Fe(111) covered by Ag(100) / ML-r2SCAN+rVV10 (remark: this method failed a lab check) / work of separation 2.65 J/m²